A fitted model's guesses for possibly hypothetical materials (not simulated directly).

At the ML-r2SCAN meta-GGA level, Rh on amorphous Al2O3 with 2 O/nm² between them (remark: a learned potential made the glass) shows a rigid work of separation of 1.6 J m⁻². At the ML-r2SCAN meta-GGA level, monoclinic strontium chromate (SrCrO₄) (space group P2₁) shows a m_h* of 7 m_e. According to an ML model of an optimally tuned hybrid with spin-orbit coupling, orthorhombic Cs₆Ac₄LaYO₁₂ (space group P2₁2₁2₁) has a predicted bandgap of 4.5 eV. At the ML-r2SCAN+rVV10 level, amorphous Sn₁₈.₂In₁₂Ga₆.₂O₆₃.₆ (remark: a learned potential made the glass) shows an energy of formation of -1.8 eV/atom. According to ML-r2SCAN meta-GGA, the orthorhombic SrAg(0 0 1) surface (space group Pnma) has an E_vac − E_F of 2.6 eV. According to ML-r2SCAN meta-GGA, Cu2Mn3Te4 (space group P-1) has a predicted bandgap of 0.7 eV. According to ML-r2SCAN+rVV10, amorphous Mg68Sn18Zn14 oxide (remark: a learned potential made the glass) has a mass density (ρ) of 4.3 g/cc. According to ML-r2SCAN with hybrid band edges, the a-SiCa₂/4H-SiC interface (remark: a learned potential made the glass; this method failed a lab check) has an electron barrier height of -0.2 eV. According to ML-r2SCAN with HSE06 band edges, Ga on the Zn site in triclinic Zn₂GaF₇ (space group P1̄) (optimal growth conditions for forming the defect) (remark: further charges may be stable) has a defect formation enthalpy with the Fermi energy at midgap of -1.2 eV. At the ML-HSE06 with spin–orbit coupling level, Ga₀.₁₂₅In₀.₈₇₅As/AlSb₀.₉₃₇₅As₀.₀₆₂₅, coherently strained to (001)-oriented InAs (remark: this method failed a lab check) shows a conduction band offset (AlAs₀.₀₆₂₅Sb₀.₉₃₇₅ relative to In₀.₈₇₅Ga₀.₁₂₅As) of 1.4 eV. At the ML-r2SCAN+rVV10 level, amorphous B67Ca29Si4 oxynitride with 44% N (remark: a learned potential made the glass) shows an elastic modulus of 72 GPa. According to ML-r2SCAN meta-GGA, Nb2AlC on AlP(001) has an interfacial energy of 0.7 J m⁻². According to ML-r2SCAN+D3, amorphous Ga18Si9Te48Se25 (remark: a learned potential made the glass) has a ΔE_f of -0.2 eV/atom. At the ML-r2SCAN meta-GGA level, the (001) surface of Mg3NiPd12 (space group P4/mmm) shows an E_vac − E_F of 4.7 eV. According to ML-r2SCAN meta-GGA, MoInGaC (space group P63mc) has a ħω_p of 4.2 eV. At the ML-r2SCAN+U level, monoclinic sodium metavanadate (NaVO₃) (space group C2/c) shows a high-frequency dielectric constant ε_∞ of 3.1.